Machine-learning estimates, not calculations

Calculations on a Nb₂AlC (10-10) [P6₃/mmc]/MoSi₂ (001) [I4/mmm] junction with ML-estimated r²SCAN+rVV10 yield a work per unit area to separate the interface into two free surfaces of 2.4 J/m2.

Calculations on I41/amd Sn(110) on Fm-3m Pt(100) with ML-estimated r²SCAN+rVV10 yield a work per unit area to separate the interface into two free surfaces of 3.77 J/m2.

With ML-estimated r²SCAN+rVV10, we obtain for a CuBr (110) [F-43m]/Cu₂GeSe₃ (010) [Cc] junction a work per unit area to separate the interface into two free surfaces of 0.65 J/m2.

Calculations on Fd-3m CoCr2O4(110) on Pnma PrScO3(100) with ML-estimated r²SCAN+rVV10 yield a work per unit area to separate the interface into two free surfaces of 2.99 J/m2.

With ML-estimated r²SCAN+rVV10, we obtain for Fm-3m Pd(111) on P212121 BaGeO3(001) (remark: this method failed a lab check: work of separation) a work per unit area to separate the interface into two free surfaces of 0.95 J/m2.

With ML-estimated r²SCAN+rVV10, we obtain for TiN (001) on a TiO₂ (001) (brookite structure) substrate (remark: this method failed a lab check: a work of adhesion's change between two substrates) a reversible work per unit area to separate the interface into two free surfaces of 1.41 J/m2.

With ML-estimated r²SCAN+rVV10, we obtain for a BaCu₂O₂ (001) [I4₁/amd]/C (100) [Fd-3m] junction a work per unit area to separate the interface into two free surfaces of 2.27 J/m2.

With ML-estimated r²SCAN+rVV10, we obtain for a NbRh₃ (111) [Pm-3m]/TaN (11-20) [P-62m] junction a work per unit area to separate the interface into two free surfaces of 3.18 J/m2.

With ML-estimated r²SCAN+rVV10, we obtain for Co (0001) on a ZrSi (111) (FeB type) substrate (remark: this method has passed no lab check, and failed one on pairs that react) a reversible work per unit area to separate the interface into two free surfaces of 3.51 J/m2.

With ML-estimated r²SCAN+rVV10, we obtain for a Pd (100) [Fm-3m]/CuCrO₂ (11-20) [R-3m] junction (remark: this method failed a lab check: work of separation) a work per unit area to separate the interface into two free surfaces of 1.9 J/m2.

Calculations on Fm-3m Rb2TeCl6(111) on P63/mmc MnTe(0001) with ML-estimated r²SCAN+rVV10 yield a work per unit area to separate the interface into two free surfaces of 0.2 J/m2.

With ML-estimated r²SCAN+rVV10, we obtain for a LiPd (0001) [P-6m2]/LiPb (01-12) [R-3m] junction a work per unit area to separate the interface into two free surfaces of 2.13 J/m2.

Calculations on a V₃Sn (100) [Pm-3n]/W₅Si₃ (100) [I4/mcm] junction with ML-estimated r²SCAN+rVV10 yield a work per unit area to separate the interface into two free surfaces of 3.61 J/m2.

With ML-estimated r²SCAN+rVV10, we obtain for a NaCl (100) [Fm-3m]/Mg₃Sb₂ (0001) [P-3m1] junction a work per unit area to separate the interface into two free surfaces of 0.48 J/m2.

Calculations on a Zr (10-10) [P6₃/mmc]/TaNi₂ (001) [I4/mmm] junction with ML-estimated r²SCAN+rVV10 yield a work per unit area to separate the interface into two free surfaces of 4.37 J/m2.

With ML-estimated r²SCAN+rVV10, we obtain for a GaAs (110) [F-43m]/CdF₂ (110) [Fm-3m] junction a work per unit area to separate the interface into two free surfaces of 1.24 J/m2.

Calculations on Pb(001) on Pd2Si(0001) (Fe2P structure) with ML-estimated r²SCAN+rVV10 (remark: this method has passed no lab check, and failed one on pairs that react) yield a reversible work per unit area to separate the interface into two free surfaces of 1.84 J/m2.

With ML-estimated r²SCAN+rVV10, we obtain for a Cu₃Sn (001) [Pmmn]/RuO₂ (110) [P4₂/mnm] junction a work per unit area to separate the interface into two free surfaces of 1.49 J/m2.

With ML-estimated r²SCAN+rVV10, we obtain for Fd-3m LiGa(111) on Pm-3m ThTe(110) a work per unit area to separate the interface into two free surfaces of 1.17 J/m2.

Calculations on a RuAl (100) [Pm-3m]/GaN (10-10) [P6₃mc] junction with ML-estimated r²SCAN+rVV10 (remark: this method failed a lab check: work of separation) yield a work per unit area to separate the interface into two free surfaces of 3.04 J/m2.

Calculations on Pnma PdGe(101) on I-42d SiO2(110) with ML-estimated r²SCAN+rVV10 (remark: this method failed a lab check: work of separation) yield a work per unit area to separate the interface into two free surfaces of 1.24 J/m2.

With ML-estimated r²SCAN+rVV10, we obtain for a VIr₃ (111) [Pm-3m]/Yb (100) [Fm-3m] junction a work per unit area to separate the interface into two free surfaces of 3.1 J/m2.

With ML-estimated r²SCAN+rVV10, we obtain for a ZrRu (111) [Pm-3m]/LaRh₂ (111) [Fd-3m] junction a work per unit area to separate the interface into two free surfaces of 3.13 J/m2.

With ML-estimated r²SCAN+rVV10, we obtain for a Co₂MnSi (110) [Fm-3m]/Ca₃WO₆ (10-1) [P2₁/c] junction (remark: this method failed a lab check: work of separation) a work per unit area to separate the interface into two free surfaces of 1.52 J/m2.

Calculations on a Nb₂GaC (0001) [P6₃/mmc]/TmTl (110) [Pm-3m] junction with ML-estimated r²SCAN+rVV10 yield a work per unit area to separate the interface into two free surfaces of 3.18 J/m2.

Calculations on a Co₂FeAl (100) [Fm-3m]/Zr (0001) [P6₃/mmc] junction with ML-estimated r²SCAN+rVV10 yield a work per unit area to separate the interface into two free surfaces of 5.06 J/m2.

With ML-estimated r²SCAN+rVV10, we obtain for NiAl (110) on a LiGaO₂ (010) (β-NaFeO2 type) substrate (remark: this method failed a lab check: a work of adhesion's change between two substrates) a reversible work per unit area to separate the interface into two free surfaces of 1.56 J/m2.

Calculations on P6422 TaSi2(10-10) on Fm-3m Pd(110) with ML-estimated r²SCAN+rVV10 yield a work per unit area to separate the interface into two free surfaces of 5.1 J/m2.

With ML-estimated r²SCAN+rVV10, we obtain for a Nb₃Sn (111) [Pm-3n]/ThNi₂ (10-10) [P6/mmm] junction a work per unit area to separate the interface into two free surfaces of 4.49 J/m2.

Calculations on a Ta₂C (0001) [P-3m1]/HfIr₃ (100) [Pm-3m] junction with ML-estimated r²SCAN+rVV10 yield a work per unit area to separate the interface into two free surfaces of 7.22 J/m2.

Calculations on Fm-3m GeTe(100) on Fm-3m LiCl(100) with ML-estimated r²SCAN+rVV10 yield a work per unit area to separate the interface into two free surfaces of 0.24 J/m2.

Calculations on I41md TaP(101) on P6/mmm YCo5(11-21) with ML-estimated r²SCAN+rVV10 yield a work per unit area to separate the interface into two free surfaces of 3.98 J/m2.